{"compound": "NiBiO4B", "space_group": "Pnma", "system": "(101) facet", "method": "ML-r2SCAN", "predicted electronic band gap of the surface [eV]": 2.7}
{"compound": "Bi3GaCs6", "space_group": "P2_1/m", "system": "(001) facet", "method": "ML-r2SCAN", "predicted electronic band gap of the surface [eV]": 0.4}
{"compound": "PrSeCl", "space_group": "P4/nmm", "system": "(101) facet", "method": "ML-r2SCAN+rVV10", "remark": "4f levels left out", "predicted electronic band gap of the surface [eV]": 1.3}
{"compound": "CeSeF", "space_group": "Pnma", "system": "(001) facet", "method": "ML-r2SCAN+rVV10", "predicted electronic band gap of the surface [eV]": 0.8}
{"compound": "ScYSrSe4", "space_group": "P2/m", "system": "(001) facet", "method": "ML-r2SCAN+rVV10", "predicted electronic band gap of the surface [eV]": 1.2}
{"compound": "Tl4B9S9", "space_group": "P-1", "system": "(203) facet", "method": "ML-r2SCAN", "predicted electronic band gap of the surface [eV]": 2.2}
{"compound": "Y5Nb2O12", "space_group": "C2/m", "system": "(11-2) surface", "method": "ML-r2SCAN", "predicted electronic band gap of the surface [eV]": 0.5}
{"compound": "Bi2TeS2", "space_group": "P321", "system": "(03-32) facet", "method": "ML-r2SCAN", "predicted electronic band gap of the surface [eV]": 1.1}
{"compound": "Hf3Cu2Tl2S8", "space_group": "C2/m", "system": "(20-1) facet", "method": "ML-r2SCAN+rVV10", "predicted electronic band gap of the surface [eV]": 1.0}
{"compound": "ZnInGaO4", "space_group": "R-3", "system": "(10-14) surface", "method": "ML-r2SCAN", "predicted electronic band gap of the surface [eV]": 1.5}
{"compound": "NaNdTe2", "space_group": "R-3m", "system": "(10-14) surface", "method": "ML-r2SCAN", "remark": "4f levels left out", "predicted electronic band gap of the surface [eV]": 1.4}
{"compound": "CaZrF6", "space_group": "Cmme", "system": "(001) surface", "method": "ML-r2SCAN", "predicted electronic band gap of the surface [eV]": 6.6}
{"compound": "Sr4InCN5", "space_group": "P2_1/c", "system": "(010) facet", "method": "ML-r2SCAN", "predicted electronic band gap of the surface [eV]": 0.6}
{"compound": "HfTeO3", "space_group": "P2_1/c", "system": "(001) facet", "method": "ML-r2SCAN", "predicted electronic band gap of the surface [eV]": 2.3}
{"compound": "BaGeF6", "space_group": "P-1", "system": "(010) surface", "method": "ML-r2SCAN", "predicted electronic band gap of the surface [eV]": 6.7}
{"compound": "LaScV2O8", "space_group": "P-3m1", "system": "(01-12) facet", "method": "ML-r2SCAN", "predicted electronic band gap of the surface [eV]": 3.1}